Surrogate-model predictions

cubic YH2(110)/cubic LaRh2(111) by ML-estimated r2SCAN+rVV10 => work of interfacial separation 2 J m⁻²
P4/nmm TaMoN(001) on P63/mmc Sr(10-10) by ML-estimated r2SCAN+rVV10 => work of interfacial separation 1.16 J m⁻²
trigonal TiTe2(0001)/cubic LaSb(100) by ML-estimated r2SCAN+rVV10 => work of interfacial separation 0.61 J m⁻²
CsCl-type TiRe(100)/cubic Cu3NbSe4(100) by ML-estimated r2SCAN+rVV10 (remark: this method failed a lab check: work of separation) => work of interfacial separation 1.97 J m⁻²